Estimates from a network trained on simulations for possibly hypothetical materials (not calculations)

The (104) surface of tetragonal TiVMoRh (space group P4mm) was studied in ML-DFT (r2SCAN), where its specific surface energy equals 2.6 J m-2.